Estimated by a model fitted to DFT

ML-predicted r2SCAN+rVV10 gives Sr (0001) (P63/mmc) on a SrAg5 (10-10) (P6/mmm) substrate a work of separation of 1.52 J/m².
ML-predicted r2SCAN+rVV10 gives Fd-3m HfMo2(100) on Fd-3m LaRh2(110) a work of separation of 4.32 J/m².
ML-predicted r2SCAN+rVV10 gives P21/m TaSe3(10-2) on P63/mmc Ru(0001) a work of separation of 2 J/m².
ML-predicted r2SCAN+rVV10 predicts that Pd (111) (Fm-3m) on a TiO2 (101) (P42/mnm) substrate (remark: this method failed a lab check: work of separation) has a work of separation of 1.38 J/m².
ML-predicted r2SCAN+rVV10 gives ZrRu (100) (Pm-3m) on a MoP (10-11) (P-6m2) substrate a work of separation of 4.09 J/m².
ML-predicted r2SCAN+rVV10 gives Nb (111) (Im-3m) on a CuAu3 (110) (Pm-3m) substrate a work of separation of 4.18 J/m².
ML-predicted r2SCAN+rVV10 gives P42/mnm CrO2(100) on Fm-3m ScSb(100) a work of separation of 1.78 J/m².
ML-predicted r2SCAN+rVV10 gives Fm-3m Co2MnSi(111) on P63/mmc NiSb(10-10) a work of separation of 2.83 J/m².
ML-predicted r2SCAN+rVV10 gives Fd-3m Si(110) on I-42m Cu2ZnGeS4(110) a work of separation of 1.47 J/m².
ML-predicted r2SCAN+rVV10 predicts that VP (10-10) (P63/mmc) on an YInO3 (10-10) (P63cm) substrate (remark: this method failed a lab check: work of separation) has a work of separation of 1.41 J/m².
ML-predicted r2SCAN+rVV10 gives Ta2AlC (0001) (P63/mmc) on a BaMoO3 (110) (Pm-3m) substrate a work of separation of 2.82 J/m².
ML-predicted r2SCAN+rVV10 gives TiB (210) (Pnma) on a NbN (10-10) (P-6m2) substrate a work of separation of 3.22 J/m².
ML-predicted r2SCAN+rVV10 predicts that PbTi3O7 (100) (P21/m) on a LaAlO3 (10-14) (R-3c) substrate has a work of separation of 1.1 J/m².
ML-predicted r2SCAN+rVV10 gives NiSi2 (111) (Fm-3m) on a LuTaO4 (010) (P2/c) substrate (remark: this method failed a lab check: work of separation) a work of separation of 0.65 J/m².
ML-predicted r2SCAN+rVV10 predicts that LiGa (110) (Fd-3m) on a TiN (100) (Fm-3m) substrate has a work of separation of 1.11 J/m².
ML-predicted r2SCAN+rVV10 predicts that NbTe2 (20-1) (C2/m) on a TaP (001) (I41md) substrate has a work of separation of 2.43 J/m².
ML-predicted r2SCAN+rVV10 predicts that P-62m Pd2Ge(10-10) on I4/mmm TiAl3(101) has a work of separation of 3.47 J/m².
ML-predicted r2SCAN+rVV10 predicts that Mo (110) (Im-3m) on a Hf5Ge3 (0001) (P63/mcm) substrate has a work of separation of 4.08 J/m².
ML-predicted r2SCAN+rVV10 predicts that TbMg (100) (Pm-3m) on a Cr3C2 (001) (Pnma) substrate has a work of separation of 3.67 J/m².
ML-predicted r2SCAN+rVV10 gives NdMg2 (111) (Fd-3m) on an YGa2 (10-11) (P6/mmm) substrate a work of separation of 2.04 J/m².
ML-predicted r2SCAN+rVV10 gives Ir3Si (001) (I4/mcm) on a HfS2 (0001) (P-3m1) substrate (remark: this method failed a lab check: work of separation) a work of separation of 1.24 J/m².
ML-predicted r2SCAN+rVV10 predicts that Ni2In3 (01-11) (P-3m1) on a Nb3Sn (111) (Pm-3n) substrate has a work of separation of 2.85 J/m².
ML-predicted r2SCAN+rVV10 predicts that VP (10-10) (P63/mmc) on an ErMg (110) (Pm-3m) substrate has a work of separation of 2.69 J/m².
ML-predicted r2SCAN+rVV10 predicts that Nb4AlC3 (0001) (P63/mmc) on a HfGeO4 (103) (I41/a) substrate (remark: this method failed a lab check: work of separation) has a work of separation of 3.22 J/m².
ML-predicted r2SCAN+rVV10 gives PtAl (111) (P213) on a LiNbO2 (0001) (P63/mmc) substrate (remark: this method failed a lab check: work of separation) a work of separation of 1.49 J/m².
ML-predicted r2SCAN+rVV10 gives Im-3m W(110) on Pbcn Mo2C(111) a work of separation of 5.04 J/m².
ML-predicted r2SCAN+rVV10 predicts that Pnma BaBr2(001) on I-42d SiO2(101) has a work of separation of 1.06 J/m².
ML-predicted r2SCAN+rVV10 gives Ni3Si (111) (Pm-3m) on a TaNi3 (001) (Pmmn) substrate a work of separation of 4.89 J/m².
ML-predicted r2SCAN+rVV10 predicts that Hf5Te4 (110) (I4/m) on a Ni2Ge (100) (Pnma) substrate has a work of separation of 2.01 J/m².
ML-predicted r2SCAN+rVV10 gives HfO2 (101) (P42/nmc) on a CaAgAs (10-10) (P-62m) substrate a work of separation of 1.27 J/m².
ML-predicted r2SCAN+rVV10 gives ThGe (100) (Fm-3m) on a KCl (100) (Fm-3m) substrate (remark: this method failed a lab check: work of separation) a work of separation of 0.72 J/m².
ML-predicted r2SCAN+rVV10 predicts that Pm-3m LaPb3(110) on Fm-3m Mg2Sn(110) (remark: this method failed a lab check: work of separation) has a work of separation of 1.38 J/m².